Machine-learning estimates, not calculations

1. α-quartz GeO2 (P3121), Zn on Ge's site next to a vacancy of Ge: ML-estimated DFT-HSE06 binding energy (positive if they attract) (Zn_Ge(+1) + v_Ge(0) → Zn_Ge–v_Ge(+1)) 2.56 eV
2. zirconium oxide (P21/c), vacancy-assisted diffusion of substitutional Ca on Zr sites, monoclinic, q=-6: ML-DFT-HSE06 migration barrier 2.57 eV
3. monoclinic hafnium dioxide (P21/c), Ca_Hf-Cr_i complex: ML-predicted DFT-HSE06 binding energy (positive if they attract) (Ca_Hf(-2) + Cr_i(0) → Ca_Hf–Cr_i(-2)) 0.37 eV
4. β-gallia, Mg_Ga-Na_Ga complex: surrogate DFT-HSE06 (remark: shallow levels aren't counted) transition level above valence band (+1/0) 0.71 eV
5. diamond (carbon), P_C-Pd_C complex: estimated DFT-HSE06 (remark: shallow levels aren't counted) transition level above valence band (0/-1) 2.91 eV
6. 4H-silicon carbide, S_Si-Sc_Si complex: estimated DFT-HSE06 (remark: shallow levels aren't counted) transition level above valence band (+1/0) 2.31 eV
7. Si2N2O (Cmc21), N on O's site next to S on N's site: ML-estimated DFT-HSE06 (remark: shallow levels aren't counted) transition level above valence band (0/-2) 5.51 eV
8. zinc-blende GaP (F-43m), Nb on Ga's site next to interstitial vanadium (V, which isn't a vacancy): ML-estimated DFT-HSE06 binding energy (positive if they attract) (Nb_Ga(+1) + vanadium_i(+1) → Nb_Ga–vanadium_i(+2)) 0.25 eV